# Machine-learning estimates for real and hypothetical materials (not first-principles results)

## Cs4Rb2As3F15 (C2)
ML-HSE results
estimated least direct gap with spin-orbit coupling: 6.04 eV

## cadmium indium bismuth sulfide CdInBi3S7 (No. 36)
ML-HSE results
estimated least direct gap with spin-orbit coupling: 1.65 eV

## LiCaSbSiO6 (No. 86)
ML-r²SCAN results
estimated least direct gap with spin-orbit coupling: 4.15 eV

## Rb3Hg2Cl2F5 (I4/mmm)
ML-r²SCAN+rVV10 results
estimated least direct gap with spin-orbit coupling: 3.00 eV

## Cs2Sn(IO3)6 (No. 148)
ML-HSE results
estimated least direct gap with spin-orbit coupling: 4.66 eV

## bismuth telluride Bi2Te3 (No. 11)
ML-GW (G₀W₀@r²SCAN) results
estimated least direct gap with spin-orbit coupling: 0.37 eV

## ordered Ba0.5Sr0.5Al2Te4 (No. 60)
ML-r²SCAN+rVV10 results
estimated least direct gap with spin-orbit coupling: 1.56 eV

## thallium tungsten gallium fluoride TlW2GaF6 (No. 148)
ML-HSE results
estimated least direct gap with spin-orbit coupling: 2.86 eV

## silver hafnium sulfide Ag2HfS3 (No. 12)
ML-HSE results
estimated least direct gap with spin-orbit coupling: 2.16 eV

## ordered Ba0.5Ca0.5Se (No. 59)
ML-HSE results
estimated least direct gap with spin-orbit coupling: 2.68 eV

## potassium lead chloride K2PbCl6 (No. 19)
ML-HSE results
estimated least direct gap with spin-orbit coupling: 2.69 eV

## Au2W4O11 (I4/mcm)
ML-HSE results
estimated least direct gap with spin-orbit coupling: 1.20 eV

## Cs6EuGaO6 (Fdd2)
ML-GW (G₀W₀@r²SCAN) results
estimated least direct gap with spin-orbit coupling: 3.24 eV

## barium strontium uranium oxide Ba2SrUO6 (No. 2)
ML-r²SCAN results
estimated least direct gap with spin-orbit coupling: 2.04 eV

## Rb4Mg2UO7 (Cmme)
ML-HSE results
estimated least direct gap with spin-orbit coupling: 3.72 eV

## barium actinium oxide Ba3Ac4O9 (No. 146)
ML-GW (G₀W₀@r²SCAN) results
estimated least direct gap with spin-orbit coupling: 4.64 eV

## ordered Rb1.5Na0.5Te (No. 72)
ML-r²SCAN+rVV10 results
estimated least direct gap with spin-orbit coupling: 2.12 eV

## TlIn2PaCl8 (P2/m)
ML-HSE results
estimated least direct gap with spin-orbit coupling: 1.62 eV

## Ta2O5 (Cmcm)
ML-GW (G₀W₀@r²SCAN) results
estimated least direct gap with spin-orbit coupling: 5.53 eV

## radium bismuth tantalum oxide RaBi2Ta2O9 (No. 139)
ML-r²SCAN results
estimated least direct gap with spin-orbit coupling: 2.59 eV

## KTl3Ag4Se4 (C2)
ML-r²SCAN+rVV10 results
estimated least direct gap with spin-orbit coupling: 0.90 eV

## Ba3SrTh3SiN8 (No. 166)
ML-r²SCAN results
estimated least direct gap with spin-orbit coupling: 1.03 eV

## Rb4AtBr3 (No. 65)
ML-HSE results
estimated least direct gap with spin-orbit coupling: 3.83 eV

## sodium lead cerium sulfide Na2PbCeS4 (No. 10)
ML-r²SCAN results
estimated least direct gap with spin-orbit coupling: 0.48 eV